PtCu2Ge2 in No. 12 was studied in ML-DFT-r2SCAN, where its predicted band gap including spin-orbit coupling equals 0.00 eV.

Within ML-DFT-r2SCAN, Au2Y6Si9 in No. 69 is found to have a cell volume per atom of 20.4 A^3/atom.